## stannite SnZnCu2S4, substitutional N impurity at the S site (N(S))
ML-HSE06 results
remark: further charges may be stable
(−1/0) CTL above the VBM: 0.46 eV

## YNi2SbN (P4/nmm), (001) surface
ML-RPBE results
RPBE adsorption energy of N: 0.65 eV

## V3Si (Pm-3n, cubic), neutral vanadium-site vacancy (v(V)), V-rich
ML-r2SCAN results
energy of formation: 2.48 eV

## Au(001)/BaF2(111)
ML-r2SCAN+rVV10 results
remark: this method failed a lab check
interface separation energy: 0.46 J/m²

## Cu2Al6Li3TeS10 (P-1, triclinic)
ML-r2SCAN results
electron band mass: 1.04 mₑ

## NbAu3S4 (P2_1/c, monoclinic), Au–Nb antisite pair, charge: 0
ML-r2SCAN results
total energy change on exchanging the positions of two nearby atoms: 2.81 eV

## Al5C3N(0001)/rhombohedral GeTe(11-20)
ML-r2SCAN+rVV10 with HSE06 band edges results
valence band step from GeTe to Al5C3N: -0.58 eV

## Zn3O2F4 (P4_2/mnm, tetragonal)
ML-r2SCAN+U results
remark: without LO-TO splitting
highest phonon wavenumber at q = 0 (without LO–TO splitting): 816 cm-1

## AlRaF5 (P2_1, monoclinic)
ML-HSE06 results
electronic contribution to the dielectric constant: 2.18

## Pd4S (I4/m)
ML-r2SCAN results
bare plasma frequency ωpl: 3.58 eV

## V2Ca2O7 (C2/m, monoclinic), substitutional Na impurity at the Ca site (Na(Ca))
ML-r2SCAN with HSE06 band edges results
remark: further charges may be stable
(−1/0) CTL above the VBM: 1.17 eV

## Re impurity in Cu at T = 450 K
ML-r2SCAN results
segregation free energy at grain boundaries (ΔF_seg): -0.27 eV

## PbHfO3/KNbO3 on La0.5Bi0.5ScO3(001)
an ML model of a dielectric-dependent hybrid with spin–orbit coupling results
remark: this method failed a lab check
conduction band step from PbHfO3 to KNbO3: -1.15 eV

## Ti2Ga8Pt3Au3N4 (P-4m2)
ML-r2SCAN results
heat of formation: -0.66 eV atom⁻¹

## Zn(0001)/Li2O(111)
ML-r2SCAN+rVV10 with HSE06 band edges results
electron Schottky barrier: 4.47 eV

## Y10MgO16 (R3m, rhombohedral)
ML-HSE06 results
electronic contribution to the dielectric constant: 3.46

## GdSr2SbO6 (P2_1/c, monoclinic), T/K = 300
ML-r2SCAN results
isotopically pure κph: 3.15 W m⁻¹ K⁻¹

## Ba2CaAs2 (Cmcm), interstitial Ba, in the growth that favours it most
ML-r2SCAN+rVV10 with HSE06 band edges results
remark: further charges may be stable
formation energy with the Fermi level at midgap: 0.89 eV

## Ag2La2LiSb2 (I-42d, tetragonal)
ML-r2SCAN+rVV10 results
heat of formation: -0.82 eV atom⁻¹

## Nb3Si(110)/LaRh(010)
ML-r2SCAN+rVV10 results
remark: this method failed a lab check
work of separation per unit area: 2.78 J/m²

## Ti2Hf3Sb2 (C2/m, monoclinic)
ML-r2SCAN results
predicted bandgap: 0.00 eV

## Na(110) on Y2Si2O7(110) (thortveitite structure)
ML-r2SCAN+rVV10 with HSE06 band edges results
electron Schottky barrier: 1.31 eV

## Ge2SiO6 (C2/c, monoclinic), Si-on-Ge antisite (Si(Ge)), at the allowed chemical potentials that minimize its formation energy
ML-r2SCAN with HSE06 band edges results
remark: further charges may be stable
formation energy with the Fermi level at midgap: -0.06 eV

## film of a-NbO2.14N0.24 on Si
ML-r2SCAN with hybrid band edges results
remark: a learned potential made the glass; this method failed a lab check
conduction band discontinuity (Nb1O2.14N0.24 minus Si): 0.04 eV